Estimates, from a fitted model

# ML-estimated enthalpy of formation [eV/atom]
monoclinic Na₂ZrO₃ [No. 15]: -2.9
monoclinic NaH₂NO₃ [No. 14]: -0.9
Ca₂NiMoO₆: -2.5
Rb₃B₃Fe₂F₁₈: -3.0
PdClI: -0.43
tetragonal YIO [No. 129]: -3.0
HfSi₀.₅Cu₂.₅: -0.39
BaH₄SeO₆: -1.5